Approximate values from a learned model for materials that may not exist (not simulated directly):

| Compound | Symmetry | System | Method | Result |
|---|---|---|---|---|
| (110)-oriented Nd10Bi5O11 surface | I4/m, No. 87 | - | ML-BEEF-vdW, on RPBE's structures | adsorption energy of H by BEEF-vdW -0.3 eV |
| (001)-oriented Pd5Au6Sn surface | Immm, No. 71 | - | ML-RPBE | adsorption energy of H by RPBE -0.1 eV |
| TlCu2NbSe4 | P-42m | (101) surface | an ML model of the study of adsorption in HSE06+D4 (starting from r²SCAN's structures) | adsorption energy of CO by HSE06+D4 -1.0 eV |
| (10-1)-oriented NaLiSb2O6 surface | P2_1/c, No. 14 | - | ML-RPBE | adsorption energy of H by RPBE -1.0 eV |
| (001)-oriented TbZrO3Cl surface | C2/m, No. 12 | - | an ML model of the study of adsorption in HSE06+D4 (starting from r²SCAN's structures) | adsorption energy of S by HSE06+D4 1.5 eV |
| (102)-oriented ErCdAs2 surface | P4/nmm, No. 129 | - | an ML model of the study of adsorption in HSE06+D4 (starting from r²SCAN+rVV10's structures) | adsorption energy of CO by HSE06+D4 -0.7 eV |
| (001)-oriented Ti6KBi surface | Amm2, No. 38 | - | ML-RPBE | adsorption energy of O by RPBE -2.3 eV |
| (001)-oriented FeIrAl3 surface | I4mm, No. 107 | - | ML-r2SCAN | adsorption energy of H by r2SCAN -0.6 eV |
| (0001)-oriented Nb3V2Ge3 surface | P6_3/mcm, No. 193 | - | ML-r2SCAN | adsorption energy of S by r2SCAN -3.1 eV |
| CeHfNi2 | Amm2 | (115) surface | an ML model of the study of adsorption in HSE06+D4 (starting from r²SCAN+rVV10's structures) | adsorption energy of O by HSE06+D4 -2.7 eV |
| YMo2SiC | Cmcm | (130) surface | ML-RPBE | adsorption energy of C by RPBE 1.5 eV |
| Ca3GeI2 | C2/m | (010) surface | ML-r2SCAN | adsorption energy of F by r2SCAN -2.3 eV |
| (110)-oriented Cu2CdBr4 surface | I-42m, No. 121 | - | an ML model of the study of adsorption in HSE06+D4 (starting from r²SCAN+rVV10's structures) | adsorption energy of CO by HSE06+D4 -0.7 eV |
| (001)-oriented Pd3Sn2Sb surface | Pnma, No. 62 | - | an ML model of the study of adsorption in HSE06 (starting from r²SCAN's structures) | adsorption energy of NH3 by HSE06 -0.6 eV |
| (101)-oriented Ga21CoGe4W35 surface | I4/mcm, No. 140 | - | an ML model of the study of adsorption in HSE06+D4 (starting from r²SCAN's structures) | adsorption energy of NH3 by HSE06+D4 -1.4 eV |
| (101)-oriented La2YBi3 surface | Immm, No. 71 | - | ML-RPBE | adsorption energy of CO by RPBE -0.6 eV |
| (130)-oriented SrGaAsTe surface | Cmc2_1, No. 36 | - | an ML model of the study of adsorption in HSE06+D4 (starting from r²SCAN's structures) | adsorption energy of O by HSE06+D4 0.4 eV |
| (101)-oriented Ca4Ru surface | Ibam, No. 72 | - | ML-r2SCAN | adsorption energy of H by r2SCAN -0.9 eV |
| Pd2Sb3Se | C2/m | (10-1) surface | ML-r2SCAN | adsorption energy of H by r2SCAN 0.2 eV |
| (001)-oriented CsSc10Te4Se8 surface | P2_1/m, No. 11 | - | an ML model of the study of adsorption in HSE06 (starting from r²SCAN's structures) | adsorption energy of O by HSE06 0.3 eV |
| (103)-oriented Ni2Au5 surface | I4/mmm, No. 139 | - | ML-r2SCAN | adsorption energy of H by r2SCAN -0.3 eV |
| Sc4FeSe | Pnma | (100) surface | an ML model of the study of adsorption in HSE06+D4 (starting from r²SCAN's structures) | adsorption energy of O by HSE06+D4 -3.5 eV |
| Mg10Ni5Sc4O21 | C2/m | (20-3) surface | ML-r2SCAN | adsorption energy of H by r2SCAN 0.3 eV |
| (10-11)-oriented MgHfB4 surface | P6/mmm, No. 191 | - | ML-r2SCAN | adsorption energy of F by r2SCAN -2.5 eV |